1. Y$_6$MoO$_{12}$ in R$\bar{3}$, rhombohedral, substitutional Re impurity at the Mo site: ML-r2SCAN with HSE06 band edges (remark: further charges may be stable) (0/1+) thermodynamic transition level above the valence band edge 2.55 eV
2. Pmmn RuB2(001) on Pna21 ZnSiN2(010): ML-r2SCAN+rVV10 with HSE06 band edges (remark: this method failed a lab check) φ$_{Bn}$ 2.56 eV
3. Mo4Sb2O17 in P-1, (110) surface: ML-r2SCAN E$_{surf}$ 0.55 J m-2
4. Ni (111)–wurtzite-type ZnO (10$\bar{1}$0) interface: ML-r2SCAN+rVV10 with HSE06 band edges φ$_{Bn}$ 0.28 eV
5. AgMgPO$_4$ (110) surface in Pnma, orthorhombic: ML-r2SCAN nitrogen adsorption energy calculated with the r²SCAN functional 2.68 eV
6. Zr4PGaC2 in P-6m2: ML-r2SCAN plasma frequency 3.49 eV
7. a-(Al$_2$O$_3$)$_{0.371}$(HfO$_2$)$_{0.485}$(Ta$_2$O$_5$)$_{0.144}$: ML-r2SCAN (remark: a learned potential made the glass) zero-frequency dielectric constant 13.9
8. Li2RaBe2F8 in R-3m: ML-r2SCAN hole mass 8.9 m0
9. Hf$_8$Ga$_3$N$_5$O (10$\bar{1}$7) surface in R3m, rhombohedral: ML-RPBE N adsorption energy (RPBE) -1.59 eV
10. K2H21C20N3O11 in P21/c, Ba on K's site: ML-HSE06 (remark: further charges may be stable) (0/1+) thermodynamic transition level above the valence band edge 2.71 eV
11. Co$_{82}$Si$_7$B$_{11}$ metallic glass: ML-r2SCAN (remark: a learned potential made the glass; the modulus is about 15% above a fully relaxed glass's) Young modulus 166 GPa
12. a-Ca$_{0.46}$Si$_{0.4}$B$_{0.14}$O$_{1.106}$N$_{0.243}$: ML-r2SCAN (remark: a learned potential made the glass) zero-frequency dielectric constant 9.4
13. Ge$_4$As$_2$Te$_7$ (0001) [R$\bar{3}$m] deposited on Si$_2$N$_2$O (110) [Cmc2$_1$]: ML-r2SCAN+rVV10 (remark: this method failed a lab check) work of separation per unit area 0.56 J m-2
14. amorphous SiO$_2$/HfO$_2$ gate stack with 75% Y–25% Zr oxide dipole layer: ML-r2SCAN (remark: a learned potential made the glass; this method failed a lab check; the HfO2 is largely crystalline) threshold voltage shift -0.307 V
15. Ac3Bi2RuO9 in P-1, (01-1) surface: ML-RPBE H adsorption energy (RPBE) -0.45 eV
16. amorphous As10S72Se18: ML-r2SCAN+rVV10 (remark: a learned potential made the glass) ΔE$_f$ 0.07 eV per atom